These calculated values have been blurred a little, so none is exact

{"formula": "bixbyite In2O3", "sg": "Ia-3", "case": "Mo on In's site next to Zn on In's site", "xc": "approximate HSE06", "remark": "at or just beyond a band edge in HSE06", "(0/+) thermodynamic transition level below the conduction band edge [eV]": -0.5}
{"formula": "sinoite (Si2N2O)", "case": "pair made of an O-on-N antisite defect and an O-on-N antisite defect", "xc": "approximate HSE06", "remark": "the host may rearrange around O_N–O_N(0); the host may rearrange around O_N–O_N(-1)", "(-/0) thermodynamic transition level above the valence band edge [eV]": 5.05}
{"formula": "α-quartz SiO2", "sg": "P3221", "case": "Mg on Si's site next to interstitial Na", "xc": "approximate HSE06", "(-/0) thermodynamic transition level above the valence band edge [eV]": 1.99}
{"formula": "ordered Hf0.5Zr0.5O2", "sg": "No. 7", "case": "substitutional N impurity at the O site, an ordered alloy", "xc": "approximate HSE06", "(-/+) thermodynamic transition level above the valence band edge [eV]": 1.69}